ML estimates for materials that may not exist (not simulated directly):

With ML-r2SCAN, quasi-harmonic to first order, we obtain for B4SiC4 (P6_3mc) an α_V/3 at 300 K (r2SCAN) of 2.6 10⁻⁶/K.